Estimated by a model fitted to DFT

Crystal	Space group	Case	Functional	Binding energy (P_{O}^+ + W_{Hf}^2+ → (P_{O}-W_{Hf})^3+, positive if bound) [eV]
polar orthorhombic hafnium dioxide	Pca2_1, #29	P dopant on an O site paired with a W dopant on a Hf site	ML-estimated DFT-HSE06	0.76